Crystal  Space group  Theory  Bulk modulus B [GPa]
BaCu2InS4  I-42m  ML-r2SCAN  59